Estimates for ideal, clean interfaces

surrogate r2SCAN+rVV10 run on film of TiSb₂(101) (I4/mcm) on Pd₇Se₂(101̄) (P2₁/c) finished: ideal work of separation (W_sep) = 2.5 J/m2
surrogate r2SCAN+rVV10 run on film of NaMgF₃(010) (Pnma) on NaCl(110) (Fm3̄m) finished: ideal work of separation (W_sep) = 0.5 J/m2
surrogate r2SCAN+rVV10 run on film of Ni₂Ge(101) (Pnma) on ThN(100) (Fm3̄m) finished: ideal work of separation (W_sep) = 2.7 J/m2
surrogate r2SCAN+rVV10 run on film of CuAl₂(211) (I4/mcm) on Ba₃In₂O₆(001) (I4/mmm) (remark: this method failed a lab check: work of separation) finished: ideal work of separation (W_sep) = 1.8 J/m2
surrogate r2SCAN+rVV10 run on film of ThSe(100) (Fm3̄m) on OsAl₂(001) (I4/mmm) (remark: this method failed a lab check: work of separation) finished: ideal work of separation (W_sep) = 1.6 J/m2
surrogate r2SCAN+rVV10 run on film of NbB₂(0001) (P6/mmm) on Al₂O₃(011̄2) (R3̄c) (remark: this method failed a lab check: work of separation) finished: ideal work of separation (W_sep) = 2.3 J/m2
surrogate r2SCAN+rVV10 run on film of PtCoO₂(011̄2) (R3̄m) on Fe(110) (Im3̄m) finished: ideal work of separation (W_sep) = 3.5 J/m2
surrogate r2SCAN+rVV10 run on film of TaSi₂(101̄1) (P6₄22) on Y₃TaO₇(010) (C222₁) (remark: this method failed a lab check: work of separation) finished: ideal work of separation (W_sep) = 1.4 J/m2
surrogate r2SCAN+rVV10 run on film of Gd₂BiO₂(101) (I4/mmm) on NbRh₃(100) (Pm3̄m) finished: ideal work of separation (W_sep) = 2.4 J/m2
surrogate r2SCAN+rVV10 run on I4/m Ta4N5(100) on P63/mcm Zr5Al3C(0001) finished: ideal work of separation (W_sep) = 3.2 J/m2
surrogate r2SCAN+rVV10 run on film of ErMg(110) (Pm3̄m) on Pt₂Ge(101̄0) (P6̄2m) finished: ideal work of separation (W_sep) = 3.9 J/m2
surrogate r2SCAN+rVV10 run on Sr(111) on HfO2(001) (tetragonal zirconia structure) (remark: this method failed a lab check: a work of adhesion's change between two substrates) finished: separation work = 1.3 J/m2